NiMg2BaF8(131) slab (space group Cmmm), from the bulk band edges; ML-HSE06; ionization energy: 8.4 eV
RePbSrLiO6(2-1-13) slab (space group R3), from the bulk band edges; ML-r2SCAN; ionization energy: 6.0 eV
Gd3InO6 (space group Cmc21), (010) surface, from the bulk band edges; ML-r2SCAN; ionization energy: 6.5 eV
K4Rb2Sb6Pd3(011) slab (space group P2/c), from the bulk band edges; ML-HSE06; ionization energy: 3.1 eV
Na8TiP4 (space group Fd-3m), (310) surface, from the bulk band edges; ML-HSE06; ionization energy: 3.2 eV
InYBa2Se5(001) slab (space group P2), from the bulk band edges; ML-r2SCAN+rVV10; ionization energy: 5.5 eV
ZnScInSe4 (space group P1), (100) surface, from the bulk band edges; ML-HSE06; ionization energy: 6.6 eV
AuInSiTe4 (space group C2), (11-1) surface, from the bulk band edges; ML-HSE06; ionization energy: 5.5 eV
In2Pb2Si2O9(100) slab (space group Pna21), from the bulk band edges; ML-HSE06; ionization energy: 6.9 eV
SbVO5(001) slab (space group P4/nmm), from the bulk band edges; ML-HSE06; ionization energy: 9.9 eV
InKH4(210) slab (space group Pnma), from the bulk band edges; ML-HSE06; ionization energy: 7.2 eV
Ca2SbS5(100) slab (space group P21212), from the bulk band edges; ML-r2SCAN; ionization energy: 5.3 eV